Machine-learning estimates, not calculations

Compound; System; Functional; Result
monoclinic HfO2; Fe on Hf's site next to a vacancy of O; estimated HSE06; neutral complex dissociation energy 5.05 eV
4H-SiC; As on Si's site next to Au on C's site; estimated HSE06; binding energy for all-neutral constituents 2.93 eV